Please note that all values here are machine-learned estimates of the indicated method's results, not actual calculations or measurements. Some random noise has been added.

Using surrogate r2SCAN, we find that the work of separation after relaxation for Co (0001) bonded to corundum-structured In2O3 (11-20) with an amount of O equivalent to 0.14 ML in between (remark: not checked against measurements) is about 1.5 J/m^2.
The surrogate HSE06 result for the binding energy of the complex (energy released on pairing) for neutral defects of the Nb–Na complex (Nb_C–Naᵢ) in diamond (C) is 1.79 eV.
We report the surrogate HSE06 association energy for neutral defects (isolated defects minus complex) for a Sb dopant on an O site next to an interstitial Al atom in indium gallium zinc oxide (InGaZnO4) (P2/m, ordered mixed crystal) as 1.3 eV.
Using surrogate HSE06, we find that the binding energy (positive if they attract) (between neutral defects) for Cu on Ge's site next to Ru on Ge's site in diamond-cubic Ge (Fd-3m) is 0.01 eV.
In surrogate HSE06, the vacancy-dopant cluster binding energy (amount by which the neutral cluster lies below all its isolated neutral parts) associated with a vacant site bordered by one As and two Ga in substitutional positions in diamond-cubic Ge is 2.8 eV.
Modelling the (V_O + Ba_Si) complex in alpha-quartz silica with surrogate HSE06, one finds that the complex binding energy for neutral pair from neutral constituents (positive if bound) is about 7.3 eV.
The full dissociation energy (cost of separating the cluster into a vacancy and individual dopants, all neutral) that surrogate HSE06 assigns to the vacancy-centred S2InV cluster in diamond-cubic germanium is 5.4 eV.
Here the pair binding energy (neutral pair from neutral constituents, energy cost of separating the pair) for the $\mathrm{F_{Si}}$–$\mathrm{Hf_{i}}$ center in elemental silicon-I is given by surrogate HSE06 as 2.8 eV.
The binding energy (positive if bound) for neutral pair from neutral constituents that surrogate HSE06 assigns to the (Hf_Si + N_i) complex in 4H-CSi is 0.9 eV.
Surrogate r2SCAN | the interface between Sn (100) and MoO2 (010) containing 12.1 Cl atoms per square nanometre (remark: not checked against measurements) | work of separation after relaxation | about 0.4 J/m^2
